Estimates for ideal, clean interfaces

trigonal Co2AlSi2 (0001) on body-centered cubic K (111) by surrogate r2SCAN+rVV10 => work of separation 1.14 J/m²